Surrogate-model predictions

{"formula": "4H-SiC", "case": "Cr_C-V_C pair in charge state 0", "xc": "estimated r2SCAN", "migration barrier [eV]": 5.11}
{"formula": "monoclinic HfO2", "sg": "P21/c", "case": "Fe_Hf-O_i pair", "xc": "surrogate HSE06", "complex binding energy for total charge -3 [eV]": -0.11}
{"formula": "diamond (C)", "case": "K replacing a C atom next to Mg on the C site", "xc": "ML-predicted HSE06", "remark": "shallow levels aren't counted", "position of the +2/+1 level above the VBM [eV]": 0.52}
{"formula": "rock-salt MgO", "case": "substitutional Sc on the Mg site in the first coordination shell of an extra Be atom between lattice sites", "xc": "surrogate HSE06", "remark": "shallow levels aren't counted", "+3/+1 thermodynamic level below the CBM [eV]": 1.89}